## Y2MnGe3 [Pmm2]
ML-DFT (r2SCAN) results
resistivity–mean free path product along the best axis: 17.5 ×10⁻¹⁶ Ω m²

## Sr3Ca2In5Ag3Pd10 [P21/m]
ML-DFT (r2SCAN) results
volumetric mass density: 7.87 g/cc

## GePt6Ga [P4/mmm]
ML-DFT (r2SCAN) results
ε2 at 1.5 eV excluding the intraband (Drude) term: 32.7

## K2Pt3Se4 [Fmmm]
ML-r2SCAN+rVV10 shifted to the HSE06 gap results
photon energy hν at the 10 per micron onset of direct absorption: 2.45 eV

## LaTeCl [Pnma]
ML-r2SCAN and r2SCAN+rVV10 results
maximum polar-mode LO frequency ωLO: 242 cm-1

## ZrNbN3 [P1]
ML-DFT (r2SCAN) results
polaron mass for electrons: 0.80 m_0

## Zn2TeSe [Cm]
ML-r2SCAN+rVV10 and r2SCAN results
maximum e31,f: 0.0308 C/m2

## Mn5(TeO3)4F2 [P21/c]
ML-r2SCAN+U+rVV10 shifted to the HSE06 gap results
estimated absorption onset energy minus bandgap: 0.178 eV

## K2PbO3 [Cmc21], at 300 K
ML-DFT (r2SCAN) results
median group velocity of heat-carrying phonons: 2.03 km s⁻¹

## glassy BaO–Al2O3 (74.2 mol% BaO, 25.8 mol% Al2O3)
ML-r2SCAN+rVV10 results
remark: a learned potential made the glass
mean bond length ⟨d⟩: 2.454 Å

## SrVC3 [Cmcm]
ML-DFT (r2SCAN) results
solar absorptivity of the opaque material: 58.7 %

## Sr2H12I3N4Cl [C2/m]
ML-r2SCAN shifted to the HSE06 gap + SOC results
Abbe number: 29.7

## Nb3AlGaSi [P4/mcc]
ML-DFT (r2SCAN) results
R at λ = 450 nm: 49.6 %

## C8H10ClN3O2 [P-1], H on O's site
ML-hybrid DFT (HSE06) results
remark: further charges may be stable
(0/-1) charge transition level below the CBM: 1.02 eV

## Mn4Fe2Sn2O [Cm]
ML-DFT (r2SCAN) results
single-crystal elastic constant C44: 38.9 GPa

## PuMn2 [Fd-3m]
ML-DFT (r2SCAN) results
spin polarisation of the current: -10 %